Surrogate-model predictions

| Formula | Space group | Case | Method | Result |
|---|---|---|---|---|
| θ-Al2O3 | - | one Y atom in place of a host Al atom with Y substituting for Al as its nearest neighbour | surrogate HSE06 | binding energy (positive if they attract) (Y_Al(0) + Y_Al(+1) → Y_Al–Y_Al(+1)) 0.13 eV |
| wurtzite AlN | - | selenium replacing a nitrogen atom beside scandium replacing an aluminum atom | ML-estimated HSE06 | neutral-state association energy 0.44 eV |
| monoclinic ZrO2 | - | W on Zr's site next to interstitial C | ML-predicted HSE06 | binding energy (positive if they attract) (W_Zr(0) + C_i(0) → W_Zr–C_i(0)) 1.7 eV |
| h-BN | P63/mmc | Ca_B-Cr_i complex | ML-estimated HSE06 | pair binding energy for a Fermi level at mid-gap 2.67 eV |
| diamond cubic Si | - | complex of fluorine on the silicon site and antimony on the silicon site | surrogate HSE06 | binding energy when E_F lies at mid-gap 1.03 eV |
| monoclinic HfO2 | P21/c | V_O-Na_i complex | ML-estimated HSE06 | energy lowering upon pairing, v_O(-1) + Na_i(+1) → v_O–Na_i(0) 1.16 eV |
| ZnTe | F-43m | Cl on Te's site next to interstitial C | surrogate HSE06 | binding energy (positive if they attract) (Cl_Te(+1) + C_i(-1) → Cl_Te–C_i(0)) 1.29 eV |
| tetragonal rutile SnO2 | - | Si substituting for O paired with a V_O vacancy | estimated HSE06 | binding energy (positive if they attract) (Si_O(+6) + v_O(+2) → Si_O–v_O(+8)) -2.69 eV |
| monoclinic Ga2O3 | - | Nb_Ga-Zn_Ga complex | ML-estimated HSE06 | neutral-state association energy 3.2 eV |
| alpha-quartz SiO2 | P3221 | C at an O site next to interstitial O | ML-estimated HSE06 | energy lowering upon pairing, C_O(+2) + O_i(0) → C_O–O_i(+2) 5.16 eV |
| alpha-quartz GeO2 | P3121 | Be_Ge-Na_Ge pair | ML-HSE06 | binding energy (positive if they attract) (Be_Ge(-2) + Na_Ge(-2) → Be_Ge–Na_Ge(-4)) -1.18 eV |
| diamond | - | Ag on C's site next to Sn on C's site | ML-predicted HSE06 | stabilization energy of the pair in Ag_C(+1) + Sn_C(0) → Ag_C–Sn_C(+1) 3.51 eV |
| bixbyite In2O3 | - | Al on In's site next to Cl on O's site | estimated HSE06 | binding energy with the Fermi level at mid-gap 0.38 eV |
| zinc-blende SiGe | - | substitutional Sc on the Si sublattice beside Fe replacing a Ge atom, an ordered alloy | surrogate HSE06 | binding energy with pair and constituents neutral 0.92 eV |